Calculated results with some random noise added

| Compound | Space group | System | Theory | Remark | Result |
|---|---|---|---|---|---|
| 4H-SiC | - | chlorine–phosphorus defect pair (Cl_C–P_C) | approximate hybrid DFT (HSE06) | Cl_C–P_C(+4) may not be converged | transition level above valence band (+4/+3) 1.47 eV |
| wurtzite GaN | P63mc | Al on Ga's site next to a vacancy of Ga | approximate hybrid DFT (HSE06) | - | transition level above valence band (-2/-3) 2.52 eV |
| β-Si₃N₄ | No. 176 | carbon–magnesium defect pair (C_Si–Mg_Si) | approximate hybrid DFT (HSE06) | the host may rearrange around C_Si–Mg_Si(+1) | transition level above valence band (+1/0) 0.68 eV |
| alpha-Al₂O₃ | - | carbon–zinc defect pair (C_Al–Zn_Al) | approximate hybrid DFT (HSE06) | C_Al–Zn_Al(-3) has rearranged away from the named sites; the host may rearrange around C_Al–Zn_Al(-3) | transition level above valence band (-2/-3) 6.39 eV |
| wurtzite BeO | - | boron–hydrogen defect pair (B_Be–Hᵢ) | approximate hybrid DFT (HSE06) | - | transition level above valence band (+2/0) 4.74 eV |
| hafnium zirconium oxide (HfZrO₄) | No. 7 | gallium–magnesium defect pair (Ga_Hf–Mg_Hf), ordered arrangement of the alloy atoms | approximate hybrid DFT (HSE06) | the host may rearrange around Ga_Hf–Mg_Hf(+1); the host may rearrange around Ga_Hf–Mg_Hf(0) | transition level above valence band (+1/0) 0.89 eV |
| hafnon (HfSiO₄) | - | phosphorus substitutional on silicon (P_Si) | approximate hybrid DFT (HSE06) | some electrons of P_Si(-3) may be the host's own; some electrons of P_Si(-5) may be the host's own; P_Si(-5) may not be converged | transition level above valence band (-3/-5) 7.01 eV |
| indium gallium zinc oxide (InGaZnO₄) | No. 10 | tin–vacancy defect pair (Sn_In–Vac_O), ordered arrangement of the alloy atoms | approximate hybrid DFT (HSE06) | - | transition level above valence band (+3/+1) 1.98 eV |